ML estimates for real and hypothetical materials.

When a Sr(001) coating on B-ended TaB2(0001) (aluminium diboride structure) is calculated with ML-r2SCAN+rVV10 (remark: this method failed a lab check), the work of adhesion (capped at twice the metal surface energy) is 0.8 J/m^2.

We ran ML-r2SCAN+rVV10 on an AgMg(110) coating on TiO2-ended BaTiO3(001) (cubic perovskite structure) (remark: this method failed a lab check) and found that its work of adhesion (capped at twice the metal surface energy) is 1.4 J/m^2.

We ran ML-r2SCAN+rVV10 on a Ga(010) coating on MgO(110) (rock salt structure) (remark: this method failed a lab check) and found that its work of adhesion (capped at twice the metal surface energy) is 1.5 J/m^2.

When a Sr(111) coating on MoSi2(110) (molybdenum disilicide structure) is calculated with ML-r2SCAN+rVV10 (remark: this method failed a lab check), the work of adhesion (capped at twice the metal surface energy) is 0.8 J/m^2.

We ran ML-r2SCAN+rVV10 on Ni(111) on Ta-ended TaB2(0001) (aluminium diboride structure) (remark: this method failed a lab check) and found that its work of adhesion (capped at twice the metal surface energy) is 5 J/m^2.

When an Os(0001) coating on Ga2O3(0001) (corundum structure) is calculated with ML-r2SCAN+rVV10 (remark: this method failed a lab check), the work of adhesion (capped at twice the metal surface energy) is 1.4 J/m^2.

We ran ML-r2SCAN+rVV10 on a Nb(110) coating on B-ended Ta2B(001) (CuAl2 structure) (remark: this method failed a lab check) and found that its work of adhesion (capped at twice the metal surface energy) is 5 J/m^2.

When a Rh(111) coating on ScPO4(100) (zircon structure) is calculated with ML-r2SCAN+rVV10 (remark: this method failed a lab check), the work of adhesion (capped at twice the metal surface energy) is 0.8 J/m^2.